Ti3Fe5Ir (No. 123) by ML-DFT (r2SCAN) => product of resistivity and electron mean free path along the least favourable axis 16.9 ×10⁻¹⁶ Ω m²
CaPt4 (No. 87) by ML-DFT (r2SCAN) => product of resistivity and electron mean free path along the least favourable axis 22.7 ×10⁻¹⁶ Ω m²
Zr2Ti2Co (C2/m) by ML-DFT (r2SCAN) => product of resistivity and electron mean free path along the least favourable axis 24.0 ×10⁻¹⁶ Ω m²
Cr4GeC2S (No. 187) by ML-DFT (r2SCAN) => product of resistivity and electron mean free path along the least favourable axis 88 ×10⁻¹⁶ Ω m²
Ga8Ag7HgAu24 (R3m) by ML-DFT (r2SCAN) => product of resistivity and electron mean free path along the least favourable axis 18.9 ×10⁻¹⁶ Ω m²
Zn3CdTe4PdPt3Se12 (P2/m) by ML-r2SCAN+rVV10 => product of resistivity and electron mean free path along the least favourable axis 285 ×10⁻¹⁶ Ω m²
ScPd2GeAl2 (No. 12) by ML-DFT (r2SCAN) => product of resistivity and electron mean free path along the least favourable axis 24.0 ×10⁻¹⁶ Ω m²
BaMgSGa2 (I-4m2) by ML-DFT (r2SCAN) => product of resistivity and electron mean free path along the least favourable axis 46.3 ×10⁻¹⁶ Ω m²
CaRhCo3 (No. 107) by ML-DFT (r2SCAN) => product of resistivity and electron mean free path along the least favourable axis 19.1 ×10⁻¹⁶ Ω m²
Sc6Pr5Ru (Cmmm) by ML-DFT (r2SCAN) => product of resistivity and electron mean free path along the least favourable axis 31.7 ×10⁻¹⁶ Ω m²
CaMg2ScCo (No. 123) by ML-DFT (r2SCAN) => product of resistivity and electron mean free path along the least favourable axis 28.2 ×10⁻¹⁶ Ω m²
La14Ga6NiGe10 (No. 99) by ML-DFT (r2SCAN) => product of resistivity and electron mean free path along the least favourable axis 141 ×10⁻¹⁶ Ω m²
ErPdAl (No. 189) by ML-DFT (r2SCAN) => product of resistivity and electron mean free path along the least favourable axis 19.8 ×10⁻¹⁶ Ω m²
SrLaAu2In4 (No. 38) by ML-DFT (r2SCAN) => product of resistivity and electron mean free path along the least favourable axis 32.7 ×10⁻¹⁶ Ω m²
Zr4GaB3 (No. 194) by ML-DFT (r2SCAN) => product of resistivity and electron mean free path along the least favourable axis 53 ×10⁻¹⁶ Ω m²
Zn2CrC3 (No. 36) by ML-DFT (r2SCAN) => product of resistivity and electron mean free path along the least favourable axis 300 ×10⁻¹⁶ Ω m²